Properties predicted by machine learning for real and hypothetical materials:

Q: What does ML-r2SCAN with HSE06 band edges give for interstitial H in NaLi3SiO4 [I41/a] (in the growth that favours it most) (remark: further charges may be stable)?
A: The formation energy (E_F = E_g/2) is 1.53 eV.

Task: estimate the ML-r2SCAN+U result for CrTi(BO3)2 [No. 6].
Answer: hole effective mass 7.6 m0

Task: estimate the ML-r2SCAN+rVV10 result for Fr3K18Sb2Br15Cl12 [No. 2].
Answer: hole effective mass 16.0 m0

Q: What does ML-r2SCAN with HSE06 band edges give for K replacing Ba (K_Ba) in Ba4Sn3O10 [No. 139] (in the growth that favours it most) (remark: further charges may be stable)?
A: The formation energy (E_F = E_g/2) is 0.58 eV.